Rough figures, taken from calculations and perturbed at random.

As for ZrS3 on PtTeSe, the electron barrier from PtTeSe into ZrS3 with approximate r2SCAN+rVV10 with HSE06 band edges comes out at about -0.6 eV.
The predicted electron barrier from PtSeS into Mo0.5W0.5S2 for Mo0.5W0.5S2 on PtSeS, using approximate r2SCAN+rVV10 with HSE06 band edges, is 0.62 eV.
The short answer is that the approximate r2SCAN+rVV10 with HSE06 band edges electron barrier from In2Se3-oct into LaOBr for LaOBr on In2Se3-oct is about 3.06 eV.
Approximate r2SCAN+rVV10 with HSE06 band edges predicts the electron barrier from ZrSeS into PbBi2Te4 for PbBi2Te4 on ZrSeS to be about 0.29 eV.
